Surrogate-model predictions

When Be on Ga's site next to interstitial H in wurtzite GaN in P63mc is calculated with surrogate DFT-HSE06, the binding energy (positive if they attract) (Be_Ga(-1) + H_i(+1) → Be_Ga–H_i(0)) is 1.64 eV.
When Va_Si-mediated I_Si diffusion in 4H-SiC (neutral charge state) is calculated with ML-predicted DFT-HSE06, the migration barrier is 4.7 eV.
When Nb on Sn's site next to interstitial O in rutile SnO2 in P42/mnm is calculated with ML-DFT-HSE06, the binding energy (positive if they attract) (Nb_Sn(+1) + O_i(-2) → Nb_Sn–O_i(-1)) is 1.63 eV.
We ran estimated DFT-HSE06 on the nitrogen-nitrogen pair (NO–NO) in monoclinic HfO2 in P2_1/c and found that its binding energy (positive if they attract) (N_O(+1) + N_O(+2) → N_O–N_O(+3)) is 3.45 eV.
When lutetium diffusing interstitially in diamond-cubic Ge (3+ charge state) is calculated with ML-DFT-r2SCAN, the migration barrier is 1.24 eV.
We ran estimated DFT-HSE06 on the bromine-rhenium pair (BrO–ReLa) in rhombohedral AlLaO3 in R-3c and found that its binding energy (positive if they attract) (Br_O(+1) + Re_La(+3) → Br_O–Re_La(+4)) is 0.1 eV.
When Ba on In's site next to Li on In's site in bixbyite In2O3 in Ia-3 is calculated with ML-DFT-HSE06, the binding energy (positive if they attract) (Ba_In(0) + Li_In(+1) → Ba_In–Li_In(+1)) is 1.96 eV.
We ran ML-predicted DFT-HSE06 on the magnesium-tin pair (MgB–SnB) in h-BN and found that its binding energy (positive if they attract) (Mg_B(-1) + Sn_B(+1) → Mg_B–Sn_B(0)) is 1.39 eV.
We ran ML-predicted DFT-r2SCAN on nickel diffusing interstitially in anatase TiO2 (neutral charge state) and found that its migration barrier is 0.68 eV.
When the nickel-vacancy pair (NiAl–VAl) in sapphire (Al2O3) is calculated with surrogate DFT-HSE06, the binding energy (positive if they attract) (Ni_Al(-1) + v_Al(-3) → Ni_Al–v_Al(-4)) is -0.83 eV.
When palladium diffusing interstitially in monoclinic ZrO2 (3+ charge state) is calculated with surrogate DFT-r2SCAN, the migration barrier is 3.38 eV.
We ran surrogate DFT-r2SCAN on Va_Si-mediated Sn_Si diffusion in diamond-cubic Si (1+ charge state) and found that its migration barrier is 1.65 eV.
We ran ML-predicted DFT-HSE06 on vanadium diffusing interstitially in α-quartz SiO2 (1+ charge state) and found that its migration barrier is 0.75 eV.
When the magnesium-yttrium pair (Mg_Y–Y_i) in cubic Y2O3 is calculated with ML-estimated DFT-HSE06 (remark: shallow levels aren't counted), the transition level above valence band (+1/0) is 4.87 eV.
We ran surrogate DFT-HSE06 on interstitial H next to interstitial Ni in 2H-WS2 in P63/mmc and found that its binding energy (positive if they attract) (H_i(0) + Ni_i(0) → H_i–Ni_i(0)) is 0.65 eV.
When La on Zr's site next to Nb on Zr's site in ZrSiO4 in I41/amd is calculated with ML-DFT-HSE06 (remark: shallow levels aren't counted), the transition level above valence band (-1/-2) is 5.85 eV.